# Approximate values from a learned model for known or invented materials

crystal; symmetry; method; result
Y3In; P6_3/mmc; ML-DFT-r2SCAN; interband ε2 (2 eV) 16.0
NaMnCrF6; P321; ML-r²SCAN+U; Debye temperature of the mean phonon frequency 541 K